Surrogate-model predictions

Task: estimate the ML-HSE06 result for the Mn_i-Cu_i complex in diamond cubic silicon (Fd-3m, cubic) (remark: shallow levels aren't counted).
Answer: (+1/0) thermodynamic transition level below the conduction band edge 0.44 eV

Q: What does ML-predicted HSE06 give for the N_i-Li_i complex in monoclinic hafnia (P21/c, monoclinic) (remark: shallow levels aren't counted)?
A: The (0/−2) thermodynamic transition level below the conduction band edge is 2.26 eV.